Machine-learning estimates, not calculations

* rutile GeO2, complex of interstitial Cu and the F_O substitutional defect at nearest-neighbour separation: ML-HSE06 (remark: shallow levels aren't counted) +1/0 thermodynamic level (from VBM) 3.53 eV
* tungstenite (WS2) in P63/mmc, Be_W-Sn_W pair: ML-estimated HSE06 (remark: shallow levels aren't counted) -2/-3 thermodynamic level (from VBM) 1.49 eV